Estimated by a model fitted to DFT

When Fm-3m HfC(100) on Pm-3m ScPt3(100) is calculated with ML-predicted r2SCAN+rVV10, the interfacial work of separation is 2.85 J m-2.